1. LiCO2F (P21/m): ML-r2SCAN bulk modulus 33.2 GPa
2. ordered CaSn0.5Si0.5O2I0.5Br0.5 (P-1): ML-r2SCAN+rVV10 bulk modulus 33.2 GPa
3. Na2MgSc2Te5 (C2/m): ML-r2SCAN+rVV10 bulk modulus 38.9 GPa
4. NiRu2Te6 (P-31m): ML-r2SCAN+rVV10 bulk modulus 69 GPa
5. MgPt7Sb2 (I4/mmm): ML-r2SCAN bulk modulus 179 GPa
6. BAgTe2 (P3m1): ML-r2SCAN bulk modulus 45.8 GPa
7. Ba32Li8Ni7Ir (F-43m): ML-r2SCAN bulk modulus 11.3 GPa
8. Ta4W8Au3 (I4/mmm): ML-r2SCAN bulk modulus 254 GPa
9. MgHf4Ag (P4/mmm): ML-r2SCAN bulk modulus 95 GPa
10. DyPdZn2 (Cmcm): ML-r2SCAN bulk modulus 96 GPa
11. HfTaP (P-62m): ML-r2SCAN bulk modulus 200 GPa
12. ErInO3 (P63cm): ML-r2SCAN+rVV10 bulk modulus 169 GPa